Neural-network predictions (not calculations)

ML-r²SCAN+rVV10 with HSE06 band edges predicts that Y(0001) on CaMoO4(112) (scheelite structure) has an electron barrier of 0.5 eV. ML-r²SCAN+rVV10 with HSE06 band edges predicts that Fe(110) on a scheelite-structured BaWO4(001) substrate has an electron barrier of 1.8 eV. ML-r²SCAN+rVV10 with HSE06 band edges predicts that Ta(110) on a BN(0001) (layered boron nitride type) substrate has an electron barrier of 3.3 eV. ML-r²SCAN+rVV10 with HSE06 band edges gives CuZn(110) on a ZrO2(001) (tetragonal zirconia type) substrate an electron barrier of 1.1 eV. ML-r²SCAN+rVV10 with HSE06 band edges gives Ag(001) on a Ga2O3(100) (β-gallia type) substrate an electron barrier of 0.3 eV. ML-r²SCAN+rVV10 with HSE06 band edges gives Bi(0001) on a pseudobrookite-structured Ta3N5(110) substrate an electron barrier of 0.5 eV. ML-r²SCAN+rVV10 with HSE06 band edges predicts that AgMg(110) on CaTiO3(001) (orthorhombic perovskite structure) has an electron barrier of 0.1 eV. ML-r²SCAN+rVV10 with HSE06 band edges predicts that Nb(110) on CaCO3(10−14) (calcite structure) has an electron barrier of 2.7 eV. ML-r²SCAN+rVV10 with HSE06 band edges predicts that La(111) on Ca-ended CaZrO3(010) (orthorhombic perovskite structure) has an electron barrier of 0.8 eV. ML-r²SCAN+rVV10 with HSE06 band edges gives Cu(111) on an orthorhombic perovskite-structured SrSnO3(001) substrate an electron barrier of 0.4 eV. ML-r²SCAN+rVV10 with HSE06 band edges gives Zn(0001) on a rock salt-structured KCl(110) substrate an electron barrier of 2.8 eV. ML-r²SCAN+rVV10 with HSE06 band edges predicts that Cu3Au(111) on ZrO2-ended BaZrO3(001) (cubic perovskite structure) has an electron barrier of 1.9 eV. ML-r²SCAN+rVV10 with HSE06 band edges predicts that Rh(111) on an ilmenite-structured MgTiO3(10−14) substrate has an electron barrier of 1.5 eV. ML-r²SCAN+rVV10 with HSE06 band edges gives Bi(0001) on Si2N2O(110) (sinoite structure) an electron barrier of 4.2 eV. ML-r²SCAN+rVV10 with HSE06 band edges predicts that Al(111) on a β-NaFeO2-structured MgSiN2(100) substrate has an electron barrier of 2.7 eV. ML-r²SCAN+rVV10 with HSE06 band edges gives Au(001) on a calcite-structured MgCO3(10−14) substrate an electron barrier of 3.3 eV. ML-r²SCAN+rVV10 with HSE06 band edges predicts that V(110) on CuAlO2(01−12) (delafossite structure) has an electron barrier of 1.7 eV. ML-r²SCAN+rVV10 with HSE06 band edges predicts that Al(111) on a thortveitite-structured Y2Si2O7(110) substrate has an electron barrier of 1.8 eV. ML-r²SCAN+rVV10 with HSE06 band edges gives Nb(110) on an andalusite-structured Al2SiO5(101) substrate an electron barrier of 2.4 eV. ML-r²SCAN+rVV10 with HSE06 band edges predicts that Cu(001) on a rhombohedral trifluoride-structured AlF3(11−20) substrate has an electron barrier of 1.6 eV. ML-r²SCAN+rVV10 with HSE06 band edges predicts that Sn(100) on a wurtzite-structured GaN(10−10) substrate has an electron barrier of 1.1 eV. ML-r²SCAN+rVV10 with HSE06 band edges predicts that RuAl(110) on a GeO2(110) (rutile type) substrate has an electron barrier of 0.8 eV. ML-r²SCAN+rVV10 with HSE06 band edges gives Ba(110) on a fluorite-structured CaF2(110) substrate an electron barrier of 1.7 eV. ML-r²SCAN+rVV10 with HSE06 band edges gives Al(001) on a wurtzite-structured ZnO(10−10) substrate an electron barrier of -0.4 eV.